# ML estimates for known or invented materials (not first-principles results)

crystal & space group & case & theory & formation energy [eV] \\
\hline
Ba$_{2}$La$_{2}$Co$_{4}$O$_{11}$ & P2/m & neutral O vacancy defect, O-rich conditions & ML-r2SCAN & 1.41 \\
Ni$_{2}$S & C2/c & neutral S vacancy defect, S-rich conditions & ML-r2SCAN & 2.73 \\
Tb$_{4}$B$_{2}$MoC$_{3}$ & C2/m & neutral B vacancy defect, B-rich conditions & ML-r²SCAN+rVV10 & 2.46 \\
RhIn3 & P42/mnm & neutral Rh vacancy, Rh-rich & ML-r2SCAN & 1.91 \\
La$_{5}$In$_{2}$Au$_{2}$ & Cm & neutral Au vacancy defect, Au-rich conditions & ML-r2SCAN & 2.10 \\
Na$_{3}$MnNp$_{2}$Te$_{6}$ & C2/m & neutral Na vacancy defect, Na-rich conditions & ML-r²SCAN+rVV10 & 2.40 \\
Ta$_{2}$TeS$_{3}$ & Imm2 & neutral Ta vacancy defect, Ta-rich conditions & ML-r²SCAN+rVV10 & 4.08 \\
YVO$_{4}$ & Pbcn & neutral O vacancy defect, O-rich conditions & ML-r2SCAN & 4.95 \\